# Neural-network predictions for materials that may not exist

ML-r²SCAN with HSE06 band edges run on Pt3Zn/β-Ga2O3(010) interface (remark: this method failed a lab check) finished: Φ_Bn = 1.18 eV
ML-HSE06 run on ordered Mg0.25Zn0.75O (Cm), Eu atom occupying a Mg lattice site (Eu_Mg) (remark: further charges may be stable) finished: (+/0) CTL above the VBM = 2.29 eV
ML-r2SCAN run on intermetallic V4Mn3Co (Pmmm) finished: plasma energy ħω_p = 4.18 eV
ML-r2SCAN run on intermetallic Pt5Ni4Ru (P4/mmm) finished: K_0 = 244 GPa
ML-RPBE run on copper gallium germanide (Cu2GaGe) (P2_1), (100) facet finished: energy of chlorine adsorption with the revised Perdew–Burke–Ernzerhof (RPBE) functional = -0.54 eV
ML-r2SCAN run on Ca6MgGa (I4/mmm) finished: shear modulus = 14.5 GPa
ML-r2SCAN run on MgGa10O16 (R3m) finished: direction-averaged coefficient of linear thermal expansion (CLTE) at room temperature = 5.9 ×10⁻⁶ K⁻¹
ML-r2SCAN run on YMgGe2BeZn (Cm) finished: predicted electronic band gap = 0.00 eV